ML-r²SCAN predicts that Ge<sub>3</sub>La<sub>2</sub>Ni<sub>4</sub>Zn [#99] has a predicted band gap of 0.00 eV.

ML-r²SCAN predicts that Lu4Si15Ni11Ir6 [Pm-3n] has a predicted band gap of 0.00 eV.